Rough figures, taken from calculations and perturbed at random

With approximate DFT-HSE06, we obtain for C on Al's site next to Mg on Al's site in α-Al2O3 (space group R-3c) an association energy for (C_Al–Mg_Al)¹⁻ from C_Al⁰ + Mg_Al¹⁻ (energy cost of separating the pair) of 0.24 eV. Calculations on Ge migration by the interstitial mechanism in Cu2O (space group Pn-3m) (cuprite, charge 0) with approximate DFT-HSE06 (remark: The lowest form's or the saddle's largest moves, in the smaller cell and then in HSE06, add up to over 0.8 Å, so HSE06's value is less sure) yield a 3D migration barrier of 1.34 eV. With approximate DFT-HSE06, we obtain for a pair made of a C atom occupying an O lattice site and a C atom occupying an O lattice site in HZO (space group Pc) (an ordered alloy) (remark: the host may rearrange around C_O–C_O(+6); C_O–C_O(+6) may not be converged; a level of C_O–C_O may be missing) an association energy for (C_O–C_O)⁶⁺ from C_O³⁺ + C_O³⁺ (energy cost of separating the pair) of 1.62 eV. With approximate DFT-HSE06, we obtain for a pair made of a Ca atom occupying a Hf lattice site and a missing O atom in monoclinic hafnium oxide (remark: the host may rearrange around Ca_Hf–v_O(+2); a lower state of Ca_Hf–v_O(+2) may be missing) a (2+/0) transition level above the valence band of 0.84 eV. Calculations on B on C's site next to S on C's site in 4H-SiC (space group P63mc) with approximate DFT-HSE06 yield a (1+/0) donor level above the valence band of 2.77 eV. With approximate DFT-HSE06, we obtain for Hf on La's site next to interstitial O in hexagonal La2O3 (space group P-3m1) (remark: the host may rearrange around Hf_La–O_i(-3)) an association energy for (Hf_La–O_i)³⁻ from Hf_La¹⁻ + O_i²⁻ (energy cost of separating the pair) of 0.73 eV. With approximate DFT-HSE06, we obtain for N on O's site next to interstitial H in cubic Sc2O3 (space group Ia-3) an association energy for (N_O–H_i)⁰ from N_O¹⁻ + H_i¹⁺ (energy cost of separating the pair) of 1.93 eV. Calculations on As interstitial migration in zinc telluride (+1 charge state) with approximate DFT-r2SCAN yield a 3D migration barrier of 0.46 eV. With approximate DFT-HSE06, we obtain for Ga on In's site next to interstitial O in bixbyite In2O3 (space group Ia-3) a (1+/0) donor level above the valence band of 0.95 eV. Calculations on a pair made of a Sc atom occupying a Ga lattice site and Be at an interstitial site in gallium nitride with approximate DFT-HSE06 yield an association energy for Fermi level in the middle of the gap (energy cost of separating the pair) of 0.59 eV. Calculations on Cl interstitial migration in boron nitride (space group F-43m) (zinc-blende, +1 charge state) with approximate DFT-r2SCAN yield a 3D migration barrier of 3.24 eV. With approximate DFT-HSE06, we obtain for a pair made of a P atom occupying a Si lattice site and a missing O atom in quartz (silica) (space group P3221) (remark: P_Si–v_O(+3) may not be converged) an association energy for (P_Si–v_O)³⁺ from P_Si¹⁺ + v_O²⁺ (energy cost of separating the pair) of -2.46 eV.